Estimates, from a fitted model

For each compound: ML-estimated energy gap [electron volts]; ML-estimated melting point [K]
Ca4As2S0.95O0.05 (space group I-42d), 1.78 1778
La0.25In0.75N, 1.42 1697
Bi2Te5O13, 3.17 1032
Ag5CsTe6Zn3, 1.36 1083
CeTe6Sn2Se, 0.36 1004
MgCd2WO6, 3.47 1730
H0.6K0.4LiCu3S3O13, 2.90 931
K2Y2Sc2Te7, 1.12 1471
BaAg2SnSe2.04S1.96, 1.59 1121
YCl2.82Br0.18, 6.01 1004
CaBe2Si2O7, 8.04 1744
CoCr1.95Se0.05O4, 2.78 2289
Li2NiSi3S8, 2.39 1115
EuHgAlS4, 2.18 1297
ErNbO4, 4.95 2079
Sr0.96Hg0.04S, 4.06 2304